Estimates for ideal, clean interfaces

## Fm-3m Co(111) on Pnma Ni2Si(101)
ML-predicted r2SCAN+rVV10 results
interfacial work of separation: 4.3 J/m2